La4TaSeS2 [I-4m2] was studied in ML-r²SCAN, where its bulk-to-shear modulus ratio equals 2.0.

La3YNi4 [Pmm2, #25] was studied in ML-r²SCAN, where its bulk-to-shear modulus ratio equals 3.8.

YPd12In3 [P4/mmm] was studied in ML-r²SCAN, where its bulk-to-shear modulus ratio equals 3.5.

Within ML-r2SCAN+rVV10, CsBS2 [R-3c, #167] is found to have a bulk-to-shear modulus ratio of 2.9.

AgRhPtAl [F-43m, #216] was studied in ML-r²SCAN, where its bulk-to-shear modulus ratio equals 3.1.

Within ML-r²SCAN, YIr2Ta5 [Immm] is found to have a bulk-to-shear modulus ratio of 2.7.

Ca3Ga2Si4 [C2, #5] was studied in ML-r²SCAN, where its bulk-to-shear modulus ratio equals 1.5.

SrLa2Au3 [Cmmm, #65] was studied in ML-r²SCAN, where its bulk-to-shear modulus ratio equals 2.9.

La3SbN [P-6, #174] was studied in ML-r2SCAN+rVV10, where its bulk-to-shear modulus ratio equals 1.9.

BiI3 [Pm-3m] was studied in ML-r²SCAN, where its bulk-to-shear modulus ratio equals 2.3.

Within ML-r²SCAN, Ca3Tc2N5F2 [I4/mmm, #139] is found to have a bulk-to-shear modulus ratio of 2.2.

Within ML-r²SCAN, Sr6ZnSn [Imma] is found to have a bulk-to-shear modulus ratio of 1.5.